Compound & Functional & Remark & Interfacial work of adhesion (bounded above by 2γ of the metal) [J/m2] \\
\hline
Ag(111) deposited on ilmenite-structured MgTiO$_{3}$(0001) & ML-r2SCAN+rVV10 & this method failed a lab check & 0.73 \\
Cr(110) deposited on SiC(11−20) (4H type) & ML-r2SCAN+rVV10 & this method failed a lab check & 3.63 \\